- monoclinic K3UTe4 [P2/c], V_K^0 center, K-rich: ML-r2SCAN+rVV10 energy of formation 3.02 eV
- monoclinic GeNb2O5S(13-3) [Cc]: ML-r2SCAN+U+rVV10 ionization potential (IP) 6.18 eV
- Ta2Nb2Mo [P42/m]: ML-DFT (r2SCAN) intraband plasma frequency 5.41 eV
- crystalline MoTaN2 gate electrode on a-Al2O3: ML-DFT (r2SCAN) (remark: a learned potential made the glass) unrelaxed W_sep 1.25 J/m^2
- TbRh9Si4 [I4/mcm], (110) surface: ML-RPBE adsorption energy of atomic chlorine at the GGA-RPBE level -1.61 eV
- ZnSc2O4 [Fd-3m], (100) surface, from the bulk band edges: ML-DFT (r2SCAN) ionization potential (IP) 5.94 eV
- BaSr2Ca5As4O10 [Ima2]: ML-r2SCANh (remark: without LO-TO splitting) highest-frequency Γ mode without LO–TO splitting 724 1/cm
- monoclinic Ni7As2Te [P2/c]: ML-PBEsol + SOC intrinsic resistivity at 300 K 31.4 μΩ·cm
- a-SiO1.71N0.19 deposited on single-layer MoSe2: ML-r2SCAN with hybrid band edges (remark: a learned potential made the glass; this method failed a lab check) conduction band discontinuity (Si1O1.71N0.19 minus MoSe2) 2.56 eV
- cubic Na3RhF6 [Fm-3m]: ML-r2SCAN+rVV10 formation energy per atom -2.58 eV atom⁻¹
- MgTb2Ir2 [Immm]: ML-r2SCAN+rVV10 compression modulus 112 GPa
- As8Sb87S5 glass (at.%): ML-r2SCAN+rVV10 (remark: a learned potential made the glass) mass density (ρ) 5.92 g cm⁻³
- ZrSiSe/single-layer BiOCl contact: ML-r2SCAN+rVV10 unrelaxed work of adhesion 0.22 J/m^2
- monoclinic Ni8Au2Sb(112) [C2/m]: ML-DFT (r2SCAN) vacuum work function 4.80 eV
- tetragonal TmTaOs2 [P4/mmm], Os–Ta antisite pair, charge: 0: ML-DFT (r2SCAN) ΔE for site exchange of a nearby atom pair 3.27 eV
- rhombohedral Fe2NiAl2(10-11) [R3m]: ML-DFT (r2SCAN) vacuum work function 4.30 eV